Estimated by a model fitted to DFT

At the surrogate HSE06 level, an yttrium atom occupying an indium site paired with the zinc vacancy in InGaZnO4 (P2/m) (an ordered alloy) shows a binding energy for E_F pinned at the conduction band's bottom of 0.1 eV.
At the ML-estimated HSE06 level, Be substituting for Hf next to Zn on the Hf sublattice in Hf0.5Zr0.5O2 in hafnia's polar orthorhombic form, with Hf and Zr in alternate (001) planes shows a binding energy (positive if they attract) (between neutral defects) of 1.67 eV.
According to ML-predicted HSE06, one Pt atom in place of a host C atom directly beside Cu at an interstitial site in 4H-SiC has a binding energy of the neutral pair of 1.79 eV.
According to ML-predicted HSE06, a nearest-neighbor pair of an Y_Hf substitution and a Ni atom occupying a Hf site in monoclinic HfO2 (P21/c) has a binding energy of the -3 complex of -0.23 eV.
At the estimated HSE06 level, Be in place of one Ga atom next to a P atom occupying an O site in beta-Ga2O3 (C2/m) shows a binding energy of the pair in charge state -2 of -0.49 eV.
According to ML-predicted HSE06, Te on Si's site next to interstitial Na in diamond cubic Si (Fd-3m) has an energy released by the reaction Te_Si(0) + Na_i(+1) → Te_Si–Na_i(+1) of 0.41 eV.
According to ML-HSE06, Te substituting for O adjacent to a single Y atom replacing La in hexagonal La2O3 has a binding energy of the complex formed via Te_O(+4) + Y_La(0) → Te_O–Y_La(+4) of 0.74 eV.
At the estimated HSE06 level, Nb on the Al sublattice immediately neighbouring the S_O substitutional defect in rhombohedral LaAlO3 shows an equilibrium binding energy at the conduction band's bottom of 0.38 eV.
At the surrogate HSE06 level, Mo on In's site next to interstitial vanadium (V, which isn't a vacancy) in bixbyite In2O3 (Ia-3) shows an E_bind (neutral pair from neutral constituents, positive means attraction) of 0.49 eV.
According to ML-HSE06, the Y_Ga-Li_i pair in In0.5Ga0.5As, with In and Ga in alternate (001) planes (the real alloy is mostly random) has a binding energy of the complex formed via Y_Ga(0) + Li_i(+1) → Y_Ga–Li_i(+1) of 0.11 eV.
At the estimated HSE06 level, Si occupying one Al site as a nearest neighbour of Re on the Al sublattice in wurtzite AlN (P63mc) shows a defect-pair binding energy for Re_Al(+1) + Si_Al(+1) → Re_Al–Si_Al(+2) of -0.43 eV.
According to ML-HSE06, Zn on the Ge sublattice immediately neighbouring O at a site normally held by Ge in germanium has a complex binding energy for total charge 0 of 1.98 eV.
At the ML-predicted HSE06 level, one F atom in an interstitial position immediately neighbouring C occupying one O site in anatase TiO2 shows an energy lowering upon pairing, C_O(-2) + F_i(-1) → C_O–F_i(-3) of -0.02 eV.
According to estimated HSE06, a complex of a Hf atom occupying a Ga site and an extra, interstitial N atom in wurtzite GaN has a fixed-charge binding energy (q = +1) of 0.57 eV.
According to ML-HSE06, the 1NN complex of one La atom in place of a host Ge atom with Al occupying one Ge site in quartz-type GeO2 has a binding energy (positive if they attract) (Fermi level at the conduction band's bottom) of -0.68 eV.
At the ML-predicted HSE06 level, a V_Hf vacancy beside a Cd_Hf substitution in hafnon, HfSiO4 shows a neutral complex dissociation energy of 1.14 eV.
According to ML-predicted HSE06, a F interstitial beside an O vacancy in monoclinic ZrO2 has an equilibrium binding energy at the host's own trapped hole's level of 0.53 eV.
At the estimated HSE06 level, La on Al's site next to Sr on Al's site in α-Al2O3 (R-3c) shows a fixed-charge binding energy (q = 0) of 0.63 eV.
According to ML-HSE06, the 1NN complex of a single Cu interstitial with Si on the Zn sublattice in wurtzite ZnO has a pair binding energy for a Fermi level at the valence band's top of -1.94 eV.
According to ML-estimated HSE06, the H interstitial paired with the Li interstitial at nearest-neighbour distance in orthorhombic Si2N2O has a binding energy in the neutral charge state of 4.22 eV.
According to ML-predicted HSE06, the La-on-W substitution adjacent to Li on the W sublattice in 2H-WSe2 has a defect-pair binding energy for La_W(-1) + Li_W(-1) → La_W–Li_W(-2) of 1.22 eV.
At the ML-HSE06 level, lutetium at an aluminum site next to interstitial beryllium in zinc-blende AlAs shows a binding energy for E_F pinned at the conduction band's bottom of 0.29 eV.
At the estimated HSE06 level, a complex of a Nb_Mg substitution and a K interstitial in rock-salt MgO shows a binding energy (positive if they attract) (Nb_Mg(+2) + K_i(+1) → Nb_Mg–K_i(+3)) of -0.71 eV.
According to ML-predicted HSE06, F on O's site next to interstitial Be in cubic Sc2O3 (Ia-3) has a Fermi-level-dependent binding energy at mid-gap of -0.52 eV.
At the ML-HSE06 level, a nearest-neighbor pair of Cl in place of one C atom and substitutional Be on the C sublattice in diamond shows a binding energy in the neutral charge state of 8.24 eV.
At the ML-predicted HSE06 level, the B_Ge-Bi_Si pair in zinc-blende SiGe (an ordered alloy) shows a binding energy of the complex formed via B_Ge(-1) + Bi_Si(+1) → B_Ge–Bi_Si(0) of 0.59 eV.
According to ML-HSE06, Ta on W's site next to Ta on W's site in bulk 2H-WS2 has a binding energy, neutral complex from neutral partners of -0.63 eV.
At the surrogate HSE06 level, Ag on Si's site next to interstitial C in β-Si3N4 shows a stabilization energy of the pair in Ag_Si(-2) + C_i(+1) → Ag_Si–C_i(-1) of 2.91 eV.
According to ML-predicted HSE06, substitutional As on the Mo sublattice paired with a H_i interstitial in bulk 2H-MoS2 has a Fermi-level-dependent binding energy at the valence band's top of 0.88 eV.
According to ML-predicted HSE06, Ag at a Cd site paired with a Mg atom occupying a Cd site in sphalerite-type CdTe has a binding energy, neutral complex from neutral partners of 0.05 eV.
At the estimated HSE06 level, the nearest-neighbour configuration of Hf on the Sn sublattice and Al at a site normally held by Sn in alpha-SnO shows a binding energy, neutral complex from neutral partners of 0.04 eV.
At the surrogate HSE06 level, a Ga_Sn substitution paired with Mg at a Sn site in rutile SnO2 (P42/mnm) shows a E_B (neutral) of 1.05 eV.